BaMgMn2F8 [P2/m], (011) surface by ML-r2SCAN+U => estimated gap at face 3.7 eV
KAuP2O7(001) [P-1, triclinic] by ML-r²SCAN => estimated gap at face 1.9 eV